Task: estimate the ML-r²SCAN+rVV10 result for trigonal ThCu2P2 (0001) on orthorhombic InS (010).
Answer: interfacial dipole -1.22 eV